A fitted model's guesses for known or invented materials

Formula  Space group  System  Method  Remark  Result
Co(0001)–TiO2-terminated cubic perovskite-structured SrTiO<sub>3</sub>(001) interface  -  -  ML-r2SCAN+rVV10 with HSE06 band edges  -  electron injection barrier 0.4 eV
amorphous Hf0.8Ge0.2O1.2 on monolayer WSe2  -  -  ML-r2SCAN with hybrid band edges  a learned potential made the glass; this method failed a lab check  electron injection barrier 1.4 eV
hexagonal LaCu<sub>2</sub>(10-10)/ferroelectric orthorhombic HfO<sub>2</sub>(100) stack  -  -  ML-r2SCAN+rVV10 with HSE06 band edges  this method failed a lab check  electron injection barrier 1.3 eV
BaCaPb2O6  Pmn21  (010) surface  ML-r2SCAN meta-GGA  -  surface energy 0.9 J/m^2
ScPdPtAu  No. 47  -  ML-r2SCAN meta-GGA  -  predicted band gap 0.0 eV
In<sub>0.5</sub>Ga<sub>0.5</sub>As<sub>0.0625</sub>Sb<sub>0.9375</sub>/AlSb heterojunction, pseudomorphic on AlSb(001)  -  -  ML-HSE06 with spin–orbit coupling  this method failed a lab check  valence band offset ΔE<sub>v</sub> (positive if lower in the second layer) 0.5 eV
Zn(0001)–FeSi-structured RhSi(110) interface  -  -  ML-r2SCAN+rVV10  this method failed a lab check  work of separation W<sub>sep</sub> 1.7 J/m^2
KTl<sub>2</sub>Ni<sub>2</sub>F<sub>7</sub>  No. 139  -  ML-r2SCAN+U  -  hole effective mass m<sub>h</sub>* 2.9 m_e